Neural-network predictions for possibly hypothetical materials (not first-principles results)

When Al substituting for Sn in tetragonal ordered SrSn$_{0.5}$Si$_{0.5}$As$_{2}$ (#82) is calculated with ML-r2SCAN+rVV10 with HSE06 band edges (remark: further charges may be stable), the (0/-) charge transition level above the VBM is 0.02 eV.